compound  space group  case  method  result
Na3N  Pm-3n  (110) facet  ML-r2SCAN meta-GGA  E_vac − E_VBM 2.21 eV
Hf  P6_3/mmc  Mo at infinite dilution  ML-r2SCAN meta-GGA  heat of solution with respect to the pure elemental solute 1.16 eV